Values estimated by a neural network for possibly hypothetical materials

Formula & Space group & Functional & m_h [m0] \\
\hline
BiNbLaBa6BrO11 & Cc & ML-r²SCAN+rVV10 & 2.9 \\